Surrogate-model predictions

| Compound | Functional | Remark | Ideal work of separation [J/m2] |
|---|---|---|---|
| film of Na3OCl(100) [Pm-3m] on NaI(100) [Fm-3m] | surrogate r2SCAN+rVV10 | - | 0.9 |
| P-3m1 SiTe2(0001) on Pmn21 Ag3AsS4(010) | surrogate r2SCAN+rVV10 | this method failed a lab check: work of separation | 0.3 |
| film of TaRu(110) [P4/mmm] on Hf(0001) [P6_3/mmc] | surrogate r2SCAN+rVV10 | - | 4.7 |
| LiTaO3(11−20)–Pd(001) interface | surrogate r2SCAN+rVV10 | this method failed a lab check: a work of adhesion's change between two substrates | 1.1 |
| film of MoSi2(110) [I4/mmm] on TiTc(110) [Pm-3m] | surrogate r2SCAN+rVV10 | - | 4.9 |